| Crystal | Symmetry | Functional | Birefringence δ |
|---|---|---|---|
| Hf₇SnO₁₆ | P1, triclinic | ML-HSE | 0.048 |
| HgZnAs4 | C2 | ML-HSE | 0.355 |
| La₄TeS₅ | C2/m, monoclinic | ML-HSE | 0.100 |
| Ba₂BeV₂O₈(OH) | P2₁/m, monoclinic | ML-HSE | 0.064 |
| NaScF₄ | P3, trigonal | ML-r2SCAN, of the electrons alone, at long wavelengths | 0.012 |
| Bi₂Ge₂O₇ | C2/m, monoclinic | ML-r2SCAN, of the electrons alone, at long wavelengths | 0.127 |
| FO2 | Pnnm | ML-HSE | 0.386 |
| Y₂SiO₅ | C2/c, monoclinic | ML-r²SCAN | 0.031 |